Machine-learning estimates, not calculations

ML-predicted HSE06 run on HfZrO4 [Pc], Y on Hf's site next to interstitial Cr, an ordered alloy finished: association energy for Y(Hf)^-1 + Cr(i)^-1 ⇌ (Y(Hf)–Cr(i))^-2 (energy cost of separating the pair) = 0.04 eV
surrogate HSE06 run on GaInO4Zn [P2/m], lithium-on-zinc substitution neighboring interstitial potassium, atomically ordered alloy finished: association energy for Li(Zn)^0 + K(i)^+1 ⇌ (Li(Zn)–K(i))^+1 (energy cost of separating the pair) = 0.32 eV
ML-HSE06 run on monoclinic O2Zr [P21/c], chlorine-on-oxygen substitution neighboring a phosphorus-on-zirconium substitution finished: association energy for Cl(O)^+3 + P(Zr)^+2 ⇌ (Cl(O)–P(Zr))^+5 (energy cost of separating the pair) = 0.4 eV
ML-predicted HSE06 run on wurtzite OZn, aluminum-on-zinc substitution neighboring a carbon-on-oxygen substitution finished: association energy for EF at the VBM (energy cost of separating the pair) = -1.78 eV
estimated HSE06 run on zinc-blende InP, titanium-on-indium substitution neighboring interstitial vanadium finished: association energy for Ti(In)^0 + vanadium(i)^0 ⇌ (Ti(In)–vanadium(i))^0 (energy cost of separating the pair) = 0.62 eV
ML-predicted HSE06 run on hexagonal BN, lanthanum-on-boron substitution neighboring a silicon-on-boron substitution finished: association energy for La(B)^0 + Si(B)^0 ⇌ (La(B)–Si(B))^0 (energy cost of separating the pair) = 0.8 eV
ML-predicted HSE06 run on wurtzite GaN [P63mc], vacancy of N next to a vacancy of N finished: association energy for Vac(N)^+1 + Vac(N)^+1 ⇌ (Vac(N)–Vac(N))^+2 (energy cost of separating the pair) = -0.23 eV
surrogate HSE06 run on quartz-type GeO2, lithium-on-germanium substitution neighboring interstitial copper finished: association energy for Li(Ge)^-3 + Cu(i)^+1 ⇌ (Li(Ge)–Cu(i))^-2 (energy cost of separating the pair) = 3.53 eV
estimated HSE06 run on bixbyite In2O3 [Ia-3], interstitial copper neighboring interstitial nickel finished: association energy for neutral pair from neutral constituents (energy cost of separating the pair) = 0.34 eV
ML-estimated HSE06 run on m-HfO2, phosphorus-on-oxygen substitution neighboring interstitial fluorine finished: association energy for neutral pair from neutral constituents (energy cost of separating the pair) = 3.09 eV
estimated HSE06 run on 2H-S2W [P63/mmc], rhenium-on-tungsten substitution neighboring interstitial nitrogen finished: association energy for neutral pair from neutral constituents (energy cost of separating the pair) = 1.1 eV
estimated HSE06 run on β-Si3N4 [P63/m], interstitial H next to interstitial Mn finished: association energy for neutral pair from neutral constituents (energy cost of separating the pair) = 2.38 eV
ML-predicted HSE06 run on alpha-Al2O3 [R-3c], tin-on-aluminum substitution neighboring an aluminum vacancy defect finished: association energy for Sn(Al)^-1 + Vac(Al)^-3 ⇌ (Sn(Al)–Vac(Al))^-4 (energy cost of separating the pair) = -0.5 eV
surrogate HSE06 run on zinc-blende AsGa [F-43m], barium-on-gallium substitution neighboring an iron-on-gallium substitution finished: association energy for neutral pair from neutral constituents (energy cost of separating the pair) = 0.38 eV
ML-predicted HSE06 run on A-type La2O3, interstitial lithium neighboring a native oxygen interstitial finished: association energy for EF at the CBM (energy cost of separating the pair) = 0.26 eV
estimated HSE06 run on low quartz (O2Si), phosphorus-on-silicon substitution neighboring a zinc-on-silicon substitution finished: association energy for P(Si)^-1 + Zn(Si)^-2 ⇌ (P(Si)–Zn(Si))^-3 (energy cost of separating the pair) = -0.52 eV
ML-predicted HSE06 run on C [Fd-3m], P on C's site next to interstitial Co finished: association energy for neutral pair from neutral constituents (energy cost of separating the pair) = 1.89 eV
ML-estimated HSE06 run on 4H-CSi [P63mc], beryllium-on-silicon substitution neighboring interstitial nickel finished: association energy for Be(Si)^-1 + Ni(i)^0 ⇌ (Be(Si)–Ni(i))^-1 (energy cost of separating the pair) = 2.06 eV
estimated HSE06 run on 3C-GaP, calcium-on-gallium substitution neighboring a tungsten-on-gallium substitution finished: association energy for neutral pair from neutral constituents (energy cost of separating the pair) = 1.92 eV
ML-HSE06 run on anatase O2Ti [I41/amd], arsenic-on-oxygen substitution neighboring a niobium-on-titanium substitution finished: association energy for Fermi level at the host's own trapped hole's level (energy cost of separating the pair) = -0.53 eV
ML-estimated HSE06 run on tetragonal SrTiO3 [I4/mcm], Nb on Ti's site next to interstitial H finished: association energy for neutral pair from neutral constituents (energy cost of separating the pair) = -0.16 eV
ML-predicted HSE06 run on wurtzite AlN, carbon-on-nitrogen substitution neighboring a manganese-on-aluminum substitution finished: association energy for C(N)^-1 + Mn(Al)^-1 ⇌ (C(N)–Mn(Al))^-2 (energy cost of separating the pair) = -0.81 eV
estimated HSE06 run on Si-I, interstitial hydrogen neighboring interstitial manganese finished: association energy for H(i)^-1 + Mn(i)^+1 ⇌ (H(i)–Mn(i))^0 (energy cost of separating the pair) = 1.9 eV
ML-HSE06 run on β-Ga2O3, lanthanum-on-gallium substitution neighboring a silicon-on-gallium substitution finished: association energy for La(Ga)^+1 + Si(Ga)^+1 ⇌ (La(Ga)–Si(Ga))^+2 (energy cost of separating the pair) = -0.05 eV